Machine-learning estimates, not calculations

{"formula": "TiO2", "sg": "P42/mnm", "case": "Be migration by the vacancy mechanism, rutile, on Ti's site, paired with a vacancy of Ti, charge -6", "xc": "estimated DFT (r2SCAN)", "migration barrier [eV]": 1.42}
{"formula": "polar orthorhombic hafnium oxide", "sg": "Pca2₁", "case": "migration of the In(Hf)–V(Hf) pair, 5- charge state", "xc": "surrogate DFT (r2SCAN)", "migration barrier [eV]": 2.43}
{"formula": "corundum alumina", "sg": "R3̄c", "case": "Feᵢ diffusion, neutral charge state", "xc": "ML-predicted DFT (r2SCAN)", "migration barrier [eV]": 2.08}
{"formula": "4H-silicon carbide", "sg": "P6₃mc", "case": "Inᵢ diffusion, 1- charge state", "xc": "estimated DFT (r2SCAN)", "migration barrier [eV]": 2.05}
{"formula": "orthorhombic disilicon dinitride oxide", "sg": "Cmc2₁", "case": "migration of the I(N)–V(N) pair, 3+ charge state", "xc": "ML-DFT (r2SCAN)", "migration barrier [eV]": 4.24}
{"formula": "SiGe", "sg": "F-43m", "case": "Pd migration by the interstitial mechanism, ordered zinc-blende, charge +1", "xc": "ML-predicted DFT (r2SCAN)", "migration barrier [eV]": 0.35}
{"formula": "fluorite-type calcium fluoride", "sg": "Fm3̄m", "case": "migration of the Ni(Ca)–V(Ca) pair, 2- charge state", "xc": "estimated DFT (r2SCAN)", "migration barrier [eV]": 1.83}
{"formula": "tetragonal zirconia", "sg": "P4₂/nmc", "case": "Hfᵢ diffusion, 2+ charge state", "xc": "ML-hybrid DFT (HSE06)", "migration barrier [eV]": 2.17}